Q: What does ML-r2SCAN give for glassy 68La$_{2}$O$_{3}$·24Al$_{2}$O$_{3}$·8B$_{2}$O$_{3}$ (remark: a learned potential made the glass)?
A: The total dielectric constant (electronic + ionic) is 21.

Q: What does ML-r2SCAN give for glassy Si$_{0.64}$B$_{0.2}$Al$_{0.16}$O$_{1.108}$N$_{0.475}$ (remark: a learned potential made the glass)?
A: The total dielectric constant (electronic + ionic) is 5.4.